Surrogate-model predictions

formula; space group; system; theory; result
zinc-blende InP; F-43m; Te on P's site next to interstitial H; estimated DFT-HSE06; pairing energy for Fermi level in the middle of the gap (energy released on pairing) -0.37 eV
bixbyite indium oxide; -; P substitutional on In neighboring vanadium at an interstitial site; surrogate DFT-HSE06; pairing energy for P_In²⁺ + vanadium_i³⁺ ⇌ (P_In–vanadium_i)⁵⁺ (energy released on pairing) -0.83 eV
molybdenite (molybdenum disulfide); P6_3/mmc; As_S-V_S complex; surrogate DFT-HSE06; pairing energy for neutral defects (energy released on pairing) 0.4 eV
zinc-blende ZnS; -; La_Zn-Ni_Zn complex; ML-DFT-HSE06; pairing energy for neutral defects (energy released on pairing) 1.54 eV
monoclinic hafnium oxide; P2_1/c; Ba_Hf-La_Hf complex; ML-predicted DFT-HSE06; pairing energy for Ba_Hf⁰ + La_Hf⁻ ⇌ (Ba_Hf–La_Hf)⁻ (energy released on pairing) 0.5 eV
alpha-quartz silica; -; As_Si-Nb_Si complex; ML-estimated DFT-HSE06; pairing energy for Fermi level in the middle of the gap (energy released on pairing) 1.24 eV
β-gallium oxide; C2/m; Sn_Ga-Y_Ga complex; ML-estimated DFT-HSE06; pairing energy for Fermi level in the middle of the gap (energy released on pairing) -0.03 eV
2H-tungsten diselenide; P6_3/mmc; Re_W-Mn_i complex; surrogate DFT-HSE06; pairing energy for neutral defects (energy released on pairing) 0.8 eV
zinc-blende SiGe; -; N_Ge-F_i complex, ordered alloy phase; ML-estimated DFT-HSE06; pairing energy for N_Ge⁺ + F_i⁻ ⇌ (N_Ge–F_i)⁰ (energy released on pairing) 1.33 eV
HZO; Pc; Be_Hf-V_Hf complex, ordered alloy phase; estimated DFT-HSE06; pairing energy for Fermi level in the middle of the gap (energy released on pairing) -0.52 eV
diamond cubic Si; Fd-3m; Pt on Si's site next to interstitial Cr; ML-predicted DFT-HSE06; pairing energy for neutral defects (energy released on pairing) 1.62 eV
3C-silicon carbide; F-43m; Au_C-Pd_Si complex; ML-estimated DFT-HSE06; pairing energy for Fermi level at the conduction band minimum (energy released on pairing) 0.71 eV
Si2N2O; Cmc21; In on Si's site next to Sc on Si's site; ML-predicted DFT-HSE06; pairing energy for In_Si⁻ + Sc_Si⁰ ⇌ (In_Si–Sc_Si)⁻ (energy released on pairing) 0.3 eV
theta-alumina; -; Ga_Al-S_O complex; surrogate DFT-HSE06; pairing energy for Ga_Al⁰ + S_O²⁺ ⇌ (Ga_Al–S_O)²⁺ (energy released on pairing) 0.11 eV
β-silicon nitride; -; Be_Si-Lu_Si complex; estimated DFT-HSE06; pairing energy for Be_Si⁰ + Lu_Si⁰ ⇌ (Be_Si–Lu_Si)⁰ (energy released on pairing) 1.68 eV
cubic diamond (carbon); -; N_C-K_i complex; ML-estimated DFT-HSE06; pairing energy for N_C⁻ + K_i⁺ ⇌ (N_C–K_i)⁰ (energy released on pairing) 2.66 eV
cubic zinc telluride; -; C_Zn-Cu_i complex; ML-DFT-HSE06; pairing energy for Fermi level in the middle of the gap (energy released on pairing) 0.72 eV
w-aluminum nitride; -; Re_Al-Ti_Al complex; ML-predicted DFT-HSE06; pairing energy for neutral defects (energy released on pairing) 0.6 eV
α-gallium nitride; -; Br_N-Sc_Ga complex; ML-DFT-HSE06; pairing energy for Br_N⁰ + Sc_Ga⁰ ⇌ (Br_N–Sc_Ga)⁰ (energy released on pairing) 0.25 eV
zinc-blende GaAs; F-43m; Cu on Ga's site next to interstitial F; surrogate DFT-HSE06; pairing energy for Cu_Ga⁰ + F_i⁻ ⇌ (Cu_Ga–F_i)⁻ (energy released on pairing) 0.53 eV
rhombohedral lanthanum aluminate; -; Fe_i-O_i complex; ML-predicted DFT-HSE06; pairing energy for Fe_i²⁺ + O_i⁰ ⇌ (Fe_i–O_i)²⁺ (energy released on pairing) 0.42 eV
monoclinic zirconia; P2_1/c; Ni at an interstitial site neighboring vanadium at an interstitial site; estimated DFT-HSE06; pairing energy for Fermi level in the middle of the gap (energy released on pairing) -0.14 eV
tetragonal germanium dioxide; -; Cl_O-V_Ge complex; estimated DFT-HSE06; pairing energy for Cl_O⁺ + V_Ge⁻ ⇌ (Cl_O–V_Ge)⁰ (energy released on pairing) 2.77 eV
IGZO; P2/m; Y_Ga-F_i complex, ordered alloy phase; ML-estimated DFT-HSE06; pairing energy for neutral defects (energy released on pairing) 0.67 eV
zinc-blende GaSb; F-43m; Ta on Ga's site next to a vacancy of Sb; estimated DFT-HSE06; pairing energy for neutral defects (energy released on pairing) 0.54 eV
HfSiO4; I41/amd; Sr on Si's site next to interstitial F; ML-estimated DFT-HSE06; pairing energy for Fermi level in the middle of the gap (energy released on pairing) -0.06 eV
hexagonal boron nitride; -; Cl_N-S_N complex; estimated DFT-HSE06; pairing energy for Cl_N⁺ + S_N⁺ ⇌ (Cl_N–S_N)²⁺ (energy released on pairing) -0.8 eV
cassiterite (tin dioxide); -; F_O-Fe_Sn complex; ML-estimated DFT-HSE06; pairing energy for Fermi level in the middle of the gap (energy released on pairing) 0.21 eV
hexagonal lanthanum oxide; -; Sn substitutional on La neighboring vanadium at an interstitial site; surrogate DFT-HSE06; pairing energy for Sn_La⁻ + vanadium_i⁻ ⇌ (Sn_La–vanadium_i)²⁻ (energy released on pairing) 1.27 eV
α-SnO; P4/nmm; C on O's site next to S on O's site; ML-estimated DFT-HSE06; pairing energy for Fermi level at the valence band maximum (energy released on pairing) 0.52 eV